# Neural-network predictions for possibly hypothetical materials

Within ML-r²SCAN+rVV10 with HSE06 band edges, the Ni_{Bi} defect in SrMg2Bi2 (P-3m1) (remark: further charges may be stable) is found to have a transition level below conduction band (0/-1) of 0.95 eV.

Within ML-r²SCAN+rVV10, a CuAu(101) coating on VC(001) (remark: this method failed a lab check) is found to have a work of adhesion (at most twice the metal's surface energy) of 2.04 J/m².

Pd7InSn2Sb2 (C2/m) was studied in ML-r²SCAN, where its cohesive energy with spin-orbit coupling equals 3.93 eV/atom.

HgSi2 (P63/mmc) was studied in ML-r²SCAN, where its mean interband ε2 from 800 to 2500 nm equals 12.9.